# A fitted model's guesses for possibly hypothetical materials

Calculations on Sn₃P (space group I-4, tetragonal) with ML-r²SCAN yield a mean linear CTE at 300 K of 7.6 ppm/K. Calculations on Sn substituting for As (Sn_As) in RhAs₂ (rhodium diarsenide) (space group P2₁/c, monoclinic) with ML-r2SCAN with HSE06 band edges (remark: further charges may be stable) yield a (0/−1) charge transition level above the VBM of 0.00 eV. With ML-r2SCAN, quasi-harmonic to first order, we obtain for Ba₂Ag₁₅Ga₂ (space group P2₁/m, monoclinic) an average linear CTE at 300 K (r2SCAN) of 20.3 ppm/K. With ML-r²SCAN, we obtain for the Ca₃BiAlO₆(010) surface (space group P2₁/c, monoclinic) (from the bulk band edges) an E_vac − E_VBM of 3.96 eV. With ML-r²SCAN, we obtain for BaAg2V4O12 (space group P4/nbm) a static dielectric constant ε0 of 9.5. Calculations on a HfRu/Ge (110) Schottky contact with ML-r2SCAN with HSE06 band edges (remark: this method failed a lab check) yield an electron Schottky barrier of 0.48 eV. With ML-r²SCAN, we obtain for the Y₁₂Bi₃NbO₂₈(20-1) surface (space group C2/m, monoclinic) a surface energy γ of 0.95 J/m2. Calculations on Ta₃VC (space group Cmcm, orthorhombic) with ML-PBEsol yield a shear modulus G of 105 GPa.